Approximate values from a learned model for real and hypothetical materials (not simulated directly):

ML-r²SCAN+U run on Ni14In7Mn2As7O45 (No. 1) finished: hole effective mass m_h* = 15.3 m₀
ML-r²SCAN+rVV10 with HSE06 band edges run on Ca4Bi2O(001) (I4/mmm) contacted by titanium diantimonide (101) (I4/mcm) (remark: this method failed a lab check) finished: Schottky barrier Φ_n = 0.88 eV
ML-HSE06 run on DyKO2 (No. 166) finished: high-frequency dielectric constant ε_∞ = 3.25
ML-r2SCAN run on Si3NbB3O13 (R3) finished: bulk modulus K = 46.6 GPa
ML-HSE06 run on PaKNa2Te4 (No. 10) finished: estimated VBM–CBM gap = 1.51 eV
ML-r2SCAN run on Ag13Al2Mg3Sr (No. 99) finished: ΔH_f = -0.13 eV per atom
ML-r2SCAN run on LaH(CN2) (P21/m) finished: static dielectric constant κ = 13.2
ML-r2SCAN run on La16N15 (P4/mmm) finished: bulk modulus K = 115 GPa
ML-r2SCAN run on amorphous SiO2/HfO2 with an oxide layer of 75% Zr and 25% V (remark: a learned potential made the glass; this method failed a lab check; the HfO2 is largely crystalline) finished: shift in threshold voltage = -0.144 V
ML-r²SCAN+rVV10 run on NiSe2 (No. 62), Ni–Se exchange defect, charge: 0 finished: formation energy of a close antisite pair = 2.92 eV
ML-r²SCAN+rVV10 run on a-La0.4Al0.26Zr0.18Hf0.16O0.87N0.53 (remark: a learned potential made the glass) finished: modulus of elasticity = 106 GPa
ML-r²SCAN with HSE06's shift run on amorphous As12Si88 (remark: a learned potential made the glass; this method failed a lab check) finished: estimated Tauc bandgap E_g = 1.38 eV
ML-r2SCAN run on AlScNaKO4 (No. 7) finished: ΔH_f = -2.87 eV per atom
ML-r²SCAN+rVV10 run on a-Ga58Sb31Ge11 (remark: a learned potential made the glass) finished: modulus of elasticity = 58 GPa
ML-r²SCAN+rVV10 run on GeSeF8 (No. 2) finished: ΔH_f = -2.25 eV per atom
ML-r²SCAN+rVV10 run on C18H36Br6N4NiO6Cl4 (No. 2) finished: electron effective mass m* = 18.4 m₀